These calculated values have been blurred a little, so none is exact

Compound & Space group & Case & Method & Remark & Transition level above valence band (+3/+2) [eV] \\
\hline
α-Al2O3 & R-3c & Si on Al's site next to a vacancy of Al & approximate hybrid DFT (HSE06) & Si_Al–v_Al(+3) can rearrange into a lower defect; the host may rearrange around Si_Al–v_Al(+3); Si_Al–v_Al(+2) can rearrange into a lower defect; the host may rearrange around Si_Al–v_Al(+2); Si_Al–v_Al can rearrange into a lower defect & 0.15 \\